Properties predicted by machine learning for possibly hypothetical materials (not simulated directly).

Sr5La3Hf4Ta4O24 [P4/nmm] / ML-r²SCAN / shear modulus of elasticity: 91 GPa
RuSb2Zr5 [I4/mcm], (100) facet / ML-r²SCAN / work function: 4.0 eV
NaRhSe2 [Fd-3m], (100) surface / ML-r2SCAN+rVV10 / valence band maximum below the vacuum level: 4.6 eV
ZnBaF3 [R3c], (10-14) surface / ML-r²SCAN / valence band maximum below the vacuum level: 4.4 eV
As4BiEu3 [Immm], neutral Vac_Bi center, bismuth chemical potential at its upper limit / ML-r2SCAN+rVV10 / formation energy: 2.1 eV
BaIn2Mg2 [I4/mmm], (100) facet / ML-RPBE / hydrogen adsorption energy calculated with the RPBE functional: -0.2 eV
AgInMg2Se4 [Cm], Sr_Ag center / ML-HSE (remark: further charges may be stable) / ε(0/+1) − E_v: 1.1 eV
P2TiW [Pmm2], (010) facet / ML-r²SCAN / work function: 4.7 eV
K3Rb3Li2Mn4H9Cl9 [P4mm] / ML-r2SCAN+U+rVV10 / formation energy per atom: -1.2 eV/atom
Hf3O8Sr2 [C2/m], (001) facet / ML-r²SCAN / valence band maximum below the vacuum level: 5.6 eV
interface of In0.875Ga0.125As with CdSe on a (110) InP substrate / ML-HSE06 with spin–orbit coupling (remark: this method failed a lab check) / VBO (In0.875Ga0.125As − CdSe): 0.8 eV
NbO2(101) (I41/a)/CaS(100) (Fm-3m) heterostructure / ML-r2SCAN+rVV10 with HSE06 band edges / VBO (NbO2 − CaS): 1.0 eV